These calculated values have been blurred a little, so none is exact

1. β-Ga₂O₃, diffusion of O-site N via O vacancies, -1 charge state: approximate r²SCAN migration barrier (along [0 1 0]) 3.82 eV
2. cubic diamond (C), pair made of a substitutional As impurity and a substitutional Sn impurity: approximate HSE06 (remark: As_C–Sn_C(0) may not be converged) binding energy (positive if they attract) (As_C(0) + Sn_C(0) → As_C–Sn_C(0)) -2.39 eV
3. monoclinic ZrO2 (space group P21/c), Nb on Zr's site next to Si on Zr's site: approximate HSE06 transition level above valence band (+1/0) 4.16 eV
4. ZnO, pair made of a Cu-on-Zn substitution and a Li interstitial defect: approximate HSE06 transition level above valence band (+1/0) 1.48 eV
5. hexagonal La₂O₃, migration of the Co interstitial, +1 charge state, unpaired electrons: 2: approximate r²SCAN migration barrier (within the (0 0 1) plane) 1.25 eV
6. ordered Hf₀.₅Zr₀.₅O₂ (space group Pc, monoclinic), pair made of a Ta-on-Hf substitution and the O self-interstitial, chemically ordered alloy: approximate HSE06 binding energy (positive if they attract) (Ta_Hf(+1) + O_i(0) → Ta_Hf–O_i(+1)) 0.19 eV
7. zinc-blende InP (space group F-43m), C on P's site next to Sn on In's site: approximate HSE06 binding energy (positive if they attract) (C_P(-1) + Sn_In(+1) → C_P–Sn_In(0)) 0.34 eV
8. bixbyite In2O3 (space group Ia-3), W on In's site next to interstitial O: approximate HSE06 transition level above valence band (+3/+1) 1.05 eV
9. α-quartz SiO₂, pair made of a C-on-O substitution and a Hf-on-Si substitution: approximate HSE06 (remark: C_O–Hf_Si(+1) may not be converged; the host may rearrange around C_O–Hf_Si(+1)) transition level above valence band (+1/0) 3.15 eV
10. InGaZnO₄ (space group P2/m, monoclinic), pair made of a Si-on-Ga substitution and the O self-interstitial, chemically ordered alloy: approximate HSE06 transition level above valence band (+2/+1) -0.04 eV
11. molybdenite (MoS₂) (space group P6₃/mmc, hexagonal), pair made of a Nb-on-Mo substitution and the Mo vacancy: approximate HSE06 binding energy (positive if they attract) (Nb_Mo(-1) + v_Mo(0) + h⁺ → Nb_Mo–v_Mo(0)) 0.44 eV
12. Si₂N₂O (space group Cmc2₁, orthorhombic), pair made of an Al-on-Si substitution and a C-on-N substitution: approximate HSE06 binding energy (positive if they attract) (Al_Si(0) + C_N(0) → Al_Si–C_N(0)) 0.35 eV
13. AlN, pair made of a Zr-on-Al substitution and the N vacancy: approximate HSE06 binding energy (positive if they attract) (Zr_Al(+1) + v_N(+1) → Zr_Al–v_N(+2)) -0.34 eV
14. GaN, pair made of a B-on-Ga substitution and a Cd-on-Ga substitution: approximate HSE06 binding energy (positive if they attract) (B_Ga(0) + Cd_Ga(0) → B_Ga–Cd_Ga(0)) 0.21 eV
15. monoclinic HfO2 (space group P21/c), F on O's site next to interstitial N: approximate HSE06 (remark: F_O–N_i(-2) can rearrange into a lower defect; F_O–N_i can rearrange into a lower defect; at or just beyond a band edge in HSE06) transition level above valence band (-2/-4) 6.23 eV
16. 3C-SiC (space group F4̄3m, cubic), pair made of an O-on-C substitution and a H interstitial defect: approximate HSE06 binding energy (positive if they attract) (Fermi level at the conduction band's bottom) 1.1 eV